According to ML-r²SCAN, Ru in the Ir matrix (T = 600 K) has a free energy change per solute atom on segregation from the bulk to grain boundaries of -0.07 eV.

At the ML-r²SCAN level, Pd in the Al matrix (T = 850 K) shows a free energy change per solute atom on segregation from the bulk to grain boundaries of -0.37 eV.

According to ML-r²SCAN, Sn in the W matrix (T = 500 K) has a free energy change per solute atom on segregation from the bulk to grain boundaries of -1.55 eV.

According to ML-r²SCAN, Pt in Ir at 600 K has a free energy change per solute atom on segregation from the bulk to grain boundaries of -0.32 eV.

According to ML-r²SCAN, Zn in the Co matrix (T = 400 K) has a free energy change per solute atom on segregation from the bulk to grain boundaries of -0.16 eV.

At the ML-r²SCAN level, Te in the Ru matrix (T = 450 K) shows a free energy change per solute atom on segregation from the bulk to grain boundaries of -1.04 eV.

At the ML-r²SCAN level, Be in Pd at 600 K shows a free energy change per solute atom on segregation from the bulk to grain boundaries of -0.53 eV.

At the ML-r²SCAN level, Ti in the Pt matrix (T = 600 K) shows a free energy change per solute atom on segregation from the bulk to grain boundaries of 0.02 eV.

At the ML-r²SCAN level, Tl in Ru at 750 K shows a free energy change per solute atom on segregation from the bulk to grain boundaries of -0.95 eV.

At the ML-r²SCAN level, P in Pt at 400 K shows a free energy change per solute atom on segregation from the bulk to grain boundaries of -1.49 eV.

According to ML-r²SCAN, Ba in Cu at 800 K has a free energy change per solute atom on segregation from the bulk to grain boundaries of -2.27 eV.

At the ML-r²SCAN level, W in the Al matrix (T = 450 K) shows a free energy change per solute atom on segregation from the bulk to grain boundaries of -0.36 eV.

According to ML-r²SCAN, I in the Au matrix (T = 850 K) has a free energy change per solute atom on segregation from the bulk to grain boundaries of -0.65 eV.

At the ML-r²SCAN level, Zr in the Co matrix (T = 750 K) shows a free energy change per solute atom on segregation from the bulk to grain boundaries of -0.98 eV.

At the ML-r²SCAN level, H in Co at 500 K shows a free energy change per solute atom on segregation from the bulk to grain boundaries of -0.23 eV.

According to ML-r²SCAN, Hf in the Al matrix (T = 850 K) has a free energy change per solute atom on segregation from the bulk to grain boundaries of -0.32 eV.

At the ML-r²SCAN level, Tl in the Cu matrix (T = 750 K) shows a free energy change per solute atom on segregation from the bulk to grain boundaries of -0.73 eV.

According to ML-r²SCAN, Pb in the Ir matrix (T = 500 K) has a free energy change per solute atom on segregation from the bulk to grain boundaries of -1.32 eV.

At the ML-r²SCAN level, In in the Pt matrix (T = 500 K) shows a free energy change per solute atom on segregation from the bulk to grain boundaries of -0.19 eV.

At the ML-r²SCAN level, Al in the Mo matrix (T = 900 K) shows a free energy change per solute atom on segregation from the bulk to grain boundaries of -0.22 eV.

According to ML-r²SCAN, C solute in hcp Co at 550 K has a free energy change per solute atom on segregation from the bulk to grain boundaries of -0.56 eV.

According to ML-r²SCAN, V in the Mo matrix (T = 800 K) has a free energy change per solute atom on segregation from the bulk to grain boundaries of -0.01 eV.

At the ML-r²SCAN level, Au in the Pt matrix (T = 700 K) shows a free energy change per solute atom on segregation from the bulk to grain boundaries of -0.15 eV.

At the ML-r²SCAN level, Br in the Rh matrix (T = 800 K) shows a free energy change per solute atom on segregation from the bulk to grain boundaries of -1.36 eV.